Q: What does ML-DFT (r2SCAN) give for a (102)-oriented surface of Y5Al2Ge (space group I4/mcm)?
A: The surface energy is 1.16 J m⁻².